All results below come from a machine-learned surrogate that estimates what the named method would give; none is a calculation or measurement. Some random noise has been added.

Based on surrogate HSE06, the binding energy (energy cost of separating the pair) for neutral defects for the (P<sub>La</sub> + Co<sub>i</sub>) complex in rhombohedral lanthanum aluminum oxide (R-3c) is estimated at about 2.5 eV.
If surrogate HSE06 is used for the vacancy-centred SbV cluster in diamond cubic Si with an extra platinum atom between lattice sites attached, the resulting trapping energy (energy released when the neutral cluster binds one more neutral interstitial) is about 3.93 eV.
The surrogate r2SCAN result for the interfacial dopant segregation energy of the Hf₅Ge₃/Si(110) interface with a single arsenic atom replacing Si (remark: an idealized interface) is -1.03 eV.
Within surrogate HSE06, the capture energy (drop in energy on adding one neutral interstitial to the neutral cluster) for interstitial hydrogen held at a vacant site bordered by four Al in substitutional positions in diamond cubic Si (Fd-3m) comes to 1.82 eV.
Note on Ru(0001) on C-terminated tungsten carbide-structured WC(0001) with oxygen at a coverage of 0.62 ML trapped beneath the film (remark: this method has passed no lab check, and failed one on pairs that react): work of adhesion (energy per area to part the interface into relaxed surfaces, leaving the impurity where the energy is lower) with surrogate r²SCAN+rVV10 is 1.8 J/m^2.
For reference, the surrogate r2SCAN best-site segregation energy (interface minus semiconductor interior) for an extra zinc atom between lattice sites at the Si(100) face beneath a layer of PtGe (MnP type) (remark: an idealized interface) is about -2.28 eV.
The relaxed work of separation (cost per unit area of detaching the film, with the impurity on the more favourable face) that surrogate r2SCAN assigns to TiO₂(110) (rutile type) covered first with an amount of chlorine equivalent to 0.17 ML and then with Rh(111) (remark: not checked against measurements) is 0.3 J/m^2.
For an overlayer of CoAl(110) on rhombohedral MoB2-structured MoB₂(011̄2) with 13.9 atoms of chromium per square nanometre at the buried interface (remark: not checked against measurements), the relaxed work of separation (cost per unit area of detaching the film, with the impurity on the more favourable face) at the surrogate r2SCAN level of theory is about 3.6 J/m^2.
As for the Co(0001)/HfO₂(111) (baddeleyite type) junction incorporating magnesium at a dose of 8.2e14 cm^-2 (remark: not checked against measurements), the relaxed separation work with surrogate r2SCAN comes out at 1.2 J/m^2.
The surrogate HSE06 functional places the binding energy of the complex for neutral defects (positive = bound) for interstitial F next to interstitial Fe in zinc-blende GaP (F-43m) at about 1.5 eV.
When zinc at an interstitial site complexed with a substitutional ruthenium impurity at the silicon site in zinc blende SiGe (No. 216, ordered alloy) is treated with surrogate HSE06, the association energy (neutral defects, isolated defects minus complex) is about 1.88 eV.
The value we adopt for the surrogate HSE06 E_bind for neutral pair from neutral constituents (positive = bound) of a pair made of a F dopant on a Ge site and an As dopant on a Ge site (F_Ge–As_Ge) in zinc-blende Si0.5Ge0.5 (an ordered alloy) is about 0.5 eV.
The table lists the surrogate HSE06 defect-pair binding energy (all species neutral, positive for attraction) for a defect pair in ML MoTe₂ with the beryllium-on-Te substitution next to hydrogen at a site normally held by Mo as 1.9 eV.
Evaluating the interface segregation energy for tellurium occupying one Si site sitting between the YIr film and the Si(100) surface (remark: an idealized interface) with surrogate r2SCAN gives about -2.1 eV.
Surrogate r2SCAN puts the relaxed work of separation for bixbyite-structured Y₂O₃(110) coated with TiN(001), with nitrogen at a coverage of 0.11 ML at the boundary (remark: not checked against measurements) at about 1.31 J/m^2.
This section concerns H on C's site next to interstitial Co in 3C-SiC (F-43m), whose binding energy of the complex for neutral pair from neutral constituents (positive means attraction) in surrogate HSE06 is 4.4 eV.
